ML-r2SCAN+rVV10 with HSE06 band edges gives Im-3m Cr(110) on Pm-3m BaZrO3(100) (remark: this method failed a lab check) an electron barrier of 0.95 eV.
ML-r2SCAN+rVV10 with HSE06 band edges gives a cubic ScPt3(100)/rhombohedral MgPSe3(0001) stack (remark: this method failed a lab check) an electron barrier of 1.61 eV.